Estimated by a model fitted to DFT

Q: What does ML-predicted HSE06 give for Ca replacing an Al atom next to a Si_O substitution in α-Al2O3 (remark: shallow levels aren't counted)?
A: The transition level for 0/-1 relative to the VBM is 3.84 eV.

Q: What does surrogate HSE06 give for interstitial H next to interstitial Na in monoclinic HfO2 (remark: shallow levels aren't counted)?
A: The location of ε(+2/0) above the valence band edge is 3.74 eV.